Machine-learning estimates, not calculations

{"formula": "monoclinic HfO2", "sg": "P21/c", "case": "Ni on Hf's site next to interstitial O", "xc": "ML-predicted HSE06", "remark": "shallow levels aren't counted", "(+1/0) charge transition level above the VBM [eV]": 1.05}
{"formula": "wurtzite gallium nitride", "sg": "No. 186", "case": "nickel–cadmium defect pair (NiGa–CdGa)", "xc": "ML-predicted HSE06", "E_bind for neutral defects (energy cost of separating the pair) [eV]": 0.49}
{"formula": "2H-tungsten disulfide", "sg": "No. 194", "case": "selenium–calcium defect pair (SeS–CaW)", "xc": "surrogate HSE06", "remark": "shallow levels aren't counted", "(0/−1) charge transition level above the VBM [eV]": 0.36}
{"formula": "α-quartz germanium dioxide", "case": "interstitial boron diffusion, net charge 0", "xc": "estimated HSE06", "migration barrier [eV]": 2.12}